Zn2TiTa3N6 (No. 193) was studied in ML-r2SCAN, where its bulk modulus equals 271 GPa.
Within ML-r2SCAN+rVV10, Cs2K6RbIn3As6 (No. 115) is found to have a predicted band gap of 0.69 eV.
Within ML-r2SCAN, KRb3CaBe2F10 (No. 1) is found to have an energy of formation of -3.48 eV/atom.
Within ML-r2SCAN, Sc4MgPtAg2 (R-3m) is found to have a predicted band gap of 0.00 eV.
an Ag(001)/cubic perovskite-structured KMgF3(110) stack was studied in ML-r2SCAN+rVV10 (remark: this method failed a lab check), where its work of separation equals 0.46 J/m².
Hf3MoC3 (No. 63) was studied in ML-r2SCAN, where its plasma frequency equals 3.18 eV.
Within ML-r2SCAN+rVV10, the Hf(0001)–1L-GaS interface is found to have a unrelaxed work of separation of 5.47 J/m².
Ca3USc2As6 (No. 12) was studied in ML-r2SCAN (remark: without LO-TO splitting), where its top optical phonon equals 262 cm-1.
a Mo/Ga2AsSb(110) Schottky junction was studied in ML-r2SCAN, where its interface energy equals 1.22 J/m².
a bilayer of CuF(OH) was studied in ML-r2SCAN+rVV10 (remark: this method failed a lab check), where its work of separation equals 0.862 J/m².
Ni3AgGe6 (No. 139) was studied in ML-r2SCAN, quasi-harmonic to first order, where its mean linear thermal expansion at 300 K by r2SCAN equals 18.0 10⁻⁶/K.
Tb and Sb on each other's sites in TbSb3Se6 (P21/m) (charge: 0) was studied in ML-r2SCAN+rVV10, where its energy to exchange two nearby atoms equals 0.08 eV.
the orthorhombic SiS2(010)/cubic KBr(100) interface was studied in ML-r2SCAN+rVV10 (remark: this method failed a lab check), where its work of separation equals 0.15 J/m².
KNa3Rh4Cl16 (No. 15) was studied in ML-r2SCAN, where its predicted band gap equals 1.56 eV.
Lu5Ge2TiN8 (No. 12) was studied in ML-r2SCAN, where its energy of formation equals -1.46 eV/atom.
glassy Ge-Ga-Si (17 at.% Ga and 13 at.% Si, balance Ge) was studied in an ML model of a learned potential, where its density equals 4.70 g/cm³.